## amorphous Ga59Mg36Y5 oxide
ML-DFT-r2SCAN results
remark: a learned potential made the glass
predicted band gap including tail states: 3.30 eV

## amorphous SiTiOxNy (Si:Ti = 87:13, O:N = 91:9)
ML-DFT-HSE06 results
remark: a learned potential made the glass
predicted band gap including tail states: 3.81 eV

## a-Ge₀.₆₇Te₀.₃₃
ML-r2SCAN+D3 results
remark: a learned potential made the glass
predicted band gap E_g excluding band-tail states: 1.06 eV

## amorphous Te66Ti34 oxide
ML-DFT-r2SCAN results
remark: a learned potential made the glass
predicted band gap including tail states: 2.37 eV

## a-Se₀.₅₇As₀.₂₉Ga₀.₁Ge₀.₀₄
ML-DFT-HSE06 results
remark: a learned potential made the glass
predicted band gap E_g excluding band-tail states: 2.13 eV

## a-Sb₀.₄₆S₀.₄₁Si₀.₁₃
ML-r2SCAN+D3 results
remark: a learned potential made the glass
predicted band gap E_g excluding band-tail states: 1.45 eV

## a-Te₀.₃₅Ge₀.₂₂Si₀.₁₆S₀.₁₅As₀.₁₂
ML-DFT-HSE06 results
remark: a learned potential made the glass
predicted band gap E_g excluding band-tail states: 1.64 eV

## amorphous Si60Sr28Ta12 oxynitride with 35% N
ML-DFT-HSE06 results
remark: a learned potential made the glass
predicted band gap including tail states: 3.81 eV

## amorphous silicon hafnium oxynitride (Si₀.₆₈Hf₀.₃₂O₁.₀₂₁N₀.₆₅₃)
ML-DFT-HSE06 results
remark: a learned potential made the glass
predicted band gap including tail states: 3.99 eV

## amorphous Si26Sb12Se47S15
ML-DFT-HSE06 results
remark: a learned potential made the glass
predicted band gap E_g excluding band-tail states: 2.67 eV

## amorphous Ga52Al48 oxide
ML-DFT-r2SCAN results
remark: a learned potential made the glass
predicted band gap including tail states: 3.47 eV

## amorphous germanium aluminum oxynitride (Ge₀.₇₄Al₀.₂₆O₁.₃₆N₀.₃₄)
ML-DFT-HSE06 results
remark: a learned potential made the glass
predicted band gap including tail states: 3.82 eV

## a-Sr₀.₆Ta₀.₂₉Si₀.₁₁O₁.₅₅
ML-DFT-r2SCAN results
remark: a learned potential made the glass
predicted band gap including tail states: 3.95 eV

## a-Al₀.₃₇Y₀.₃₃Si₀.₃O₁.₆₅
ML-DFT-HSE06 results
remark: a learned potential made the glass
predicted band gap including tail states: 5.56 eV

## a-Si₀.₉₇Sc₀.₀₃Ox
ML-DFT-r2SCAN results
remark: a learned potential made the glass
predicted band gap including tail states: 5.20 eV

## amorphous gallium tantalum oxynitride (Ga₀.₆Ta₀.₄O₁.₇₀₇N₀.₁₂₉)
ML-DFT-r2SCAN results
remark: a learned potential made the glass
predicted band gap including tail states: 3.35 eV

## a-Al₀.₃₉Si₀.₂₂Sr₀.₂₁Sc₀.₁₈O₁.₅
ML-DFT-r2SCAN results
remark: a learned potential made the glass
predicted band gap including tail states: 4.31 eV

## a-Mg₀.₅Al₀.₃₃La₀.₁₂Si₀.₀₅O₁.₂₈
ML-DFT-r2SCAN results
remark: a learned potential made the glass
predicted band gap including tail states: 3.83 eV

## a-Si₀.₄₆Ta₀.₄₄Ti₀.₀₆Y₀.₀₄O₂.₂
ML-DFT-r2SCAN results
remark: a learned potential made the glass
predicted band gap including tail states: 3.69 eV

## amorphous Sb23Ge17S60
ML-DFT-HSE06 results
remark: a learned potential made the glass
predicted band gap E_g excluding band-tail states: 2.59 eV

## a-Al₀.₄₂Si₀.₃₂Ta₀.₁₄Mg₀.₁₂O₁.₇₄
ML-DFT-r2SCAN results
remark: a learned potential made the glass
predicted band gap including tail states: 4.03 eV

## a-Te₀.₇₈Si₀.₂₂
ML-r2SCAN+D3 results
remark: a learned potential made the glass
predicted band gap E_g excluding band-tail states: 1.18 eV

## a-Si₀.₅₄Al₀.₃₁Ti₀.₀₈La₀.₀₇O₁.₈₁
ML-DFT-HSE06 results
remark: a learned potential made the glass
predicted band gap including tail states: 4.73 eV

## amorphous Si69W25Y6 oxynitride with 39% N
ML-DFT-r2SCAN results
remark: a learned potential made the glass
predicted band gap including tail states: 2.33 eV